Neural-network predictions for known or invented materials (not calculations).

Formula  Space group  Case  Method  Remark  Transition level above valence band (+1/0) [eV]
orthorhombic BaAu2P4  Fddd  substitutional C impurity at the P site  ML-DFT-HSE06  further charges may be stable  0.2
orthorhombic Zr2WO4(PO4)2  -  substitutional N impurity at the O site  ML-r2SCAN with HSE06 band edges  further charges may be stable  1.2
Hf3GeO8  P-43m  Nb on Hf's site  ML-DD-RSH-CAM  further charges may be stable  3.6
Ba3(AcO3)As  P63/mmc  As vacancy  ML-DFT-HSE06  further charges may be stable  1.7
rhombohedral SrB2O4  R-3c  B vacancy  ML-DFT-HSE06  further charges may be stable  1.8
tetragonal KSrHfTaN4  P4/nmm  N vacancy  ML-DFT-HSE06  further charges may be stable  2.1
orthorhombic Sr2MgBiSb  Cmc21  substitutional Ba impurity at the Sr site  ML-DD-RSH-CAM  further charges may be stable  0.0
Tb2Ti2O5S2  I4/mmm  interstitial H  ML-DFT-HSE06  further charges may be stable; 4f levels left out  1.9